ML estimates for possibly hypothetical materials (not calculations).

[ML-DFT-r2SCAN] WCr3Ta3 in P-62m: Poisson ratio = 0.322
[ML-DFT-r2SCAN] CPtIr2 in I4/mmm: Poisson ratio = 0.305
[ML-DFT-r2SCAN] Pt12Sn6NiZn in Cm: Poisson ratio = 0.367
[ML-DFT-r2SCAN] Y4Sr3O9 in R3: Poisson ratio = 0.303
[ML-r2SCAN+rVV10] La4AgSe8 in R-3m: Poisson ratio = 0.354
[ML-DFT-r2SCAN] NbHoCa2O6 in P21/c: Poisson ratio = 0.272
[ML-DFT-r2SCAN] La2Al7Zn3Ge10Ru12 in P-3m1: Poisson ratio = 0.264
[ML-DFT-r2SCAN] strontium metaborate (SrB2O4) in C2/m: Poisson ratio = 0.313
[ML-DFT-r2SCAN] ordered LaSn0.5Ge0.5 in P21/m: Poisson ratio = 0.257
[ML-DFT-r2SCAN] Pt7BaTe2 in I4/mmm: Poisson ratio = 0.407
[ML-DFT-r2SCAN] Pt9Mn2Zr in P1: Poisson ratio = 0.337
[ML-DFT-r2SCAN] Dy3InN in Pm-3m: Poisson ratio = 0.199
[ML-DFT-r2SCAN] Ga2ScZr6 in P-62m: Poisson ratio = 0.291
[ML-r2SCAN+U] FeMgO2Br in C2/m: Poisson ratio = 0.274
[ML-DFT-r2SCAN] Bi3MnZr5 in P63/mcm: Poisson ratio = 0.285
[ML-r2SCAN+rVV10] In4Lu2Ba3Te12 in Cmmm: Poisson ratio = 0.275
[ML-DFT-r2SCAN] GaSiZn in Imma: Poisson ratio = 0.311
[ML-DFT-r2SCAN] PtZnY2O6 in P21/c: Poisson ratio = 0.338
[ML-DFT-r2SCAN] Ga3Au2Zr2Ge in Cm: Poisson ratio = 0.320
[ML-r2SCAN+rVV10] Cd3LaAs3 in Ama2: Poisson ratio = 0.285
[ML-DFT-r2SCAN] Ag3In14Al3Ca5Ge2 in Cm: Poisson ratio = 0.312
[ML-r2SCAN+rVV10] RuAgHf3Se8 in Cm: Poisson ratio = 0.308
[ML-DFT-r2SCAN] Ca3AlIn2SiSn4 in P2/m: Poisson ratio = 0.306
[ML-r2SCAN+rVV10] Se26H26Cu2P8O8 in P-1: Poisson ratio = 0.289